Estimated by a model fitted to DFT

* tetragonal Ga2AsP (100) [zincblende (110)] with a hexagonal Zr5Si3 (10-10) overlayer: ML-predicted r2SCAN+rVV10 (remark: this method failed a lab check: work of separation) work of separation 2.6 J/m²
* InSe (0001) [P63/mmc] with a rhombohedral Ni3Se2 (10-11) overlayer: ML-predicted r2SCAN+rVV10 (remark: this method failed a lab check: work of separation) work of separation 0.3 J/m²
* I4/mcm V5Si3(110) on Pm-3m Ca3SnO(100): ML-predicted r2SCAN+rVV10 (remark: this method failed a lab check: work of separation) work of separation 1.6 J/m²
* Pmmn Cu3Sn(100) on P21/c MoO2(100): ML-predicted r2SCAN+rVV10 work of separation 1.5 J/m²
* orthorhombic inverse perovskite Sr3SiO (100) with a cubic TiNiSn (110) overlayer: ML-predicted r2SCAN+rVV10 work of separation 1.6 J/m²
* A15 Nb3Te (100) with a face-centered cubic Au (110) overlayer: ML-predicted r2SCAN+rVV10 work of separation 3.4 J/m²
* B3 AlSb (110) with a cubic PbF2 (110) overlayer: ML-predicted r2SCAN+rVV10 work of separation 1.2 J/m²
* tetragonal Zr2Ni (110) with a WC-type ZrTe (10-10) overlayer: ML-predicted r2SCAN+rVV10 work of separation 2.1 J/m²